Estimates, from a fitted model

compound | ML-estimated volume per atom [Å³]
CoCaSe4, 21.9
BaH2V2MnO8, 12.31
Hf2CuSe2O6F6, 14.31
Ca0.98Sr0.02Ni12B6, 10.23
Yb5Ge6Ga2, 21.3
La2Sr0.92Ba0.08Cu2O6.03, 13.40
H14PtC6F2Cl4O2, 11.66
CrCaBr6, 29.5
Zn2Al2Er, 18.32
Ba2TeH8O8, 11.75
RhCo5, 11.63
In2Ca3Ge3O12, 12.41
ReIr2O2, 12.08
NiIn2Al, 18.43
CsAs2H6C2Nb2O10, 13.56
Ga2H4O2F5, 9.80